Estimated by a model fitted to DFT

1. α-gallium mononitride, Mnᵢ–Y_Ga: ML-HSE06 pair binding energy (neutral pair from neutral constituents, energy released on pairing) 0.25 eV
2. o-hafnium dioxide (Pca2₁, No. 29), Te_O–Ta_Hf: ML-estimated HSE06 (remark: shallow levels aren't counted) (1+/0) thermodynamic transition level above the valence band edge 4.54 eV
3. ZB gallium monoarsenide, Cᵢ–Hf_Ga: surrogate HSE06 pair binding energy (neutral pair from neutral constituents, energy released on pairing) 1.07 eV
4. hexagonal La2O3 (P-3m1), F on O's site next to Fe on La's site: surrogate HSE06 (remark: shallow levels aren't counted) (1+/0) thermodynamic transition level above the valence band edge 2.58 eV